Compound & Symmetry & System & Functional & Remark & Result \\
\hline
zinc diphosphide (ZnP2) & No. 14 & point defect O_P, in the growth regime where the defect forms most readily & ML-r²SCAN with HSE06 band edges & further charges may be stable & energy of defect formation with the Fermi level at the gap centre 2.18 eV \\
ordered Sr0.375Ca0.625Te & No. 166 & - & ML-HSE06 & - & electronic dielectric constant 5.63 \\
Cu3Au (111) on BaO (110) & - & - & ML-r²SCAN+rVV10 & this method failed a lab check & separation work 1.06 J/m² \\
F2 Hf1 O6 P2 & No. 164 & - & ML-r²SCAN+D4 & - & incompressibility 35.8 GPa \\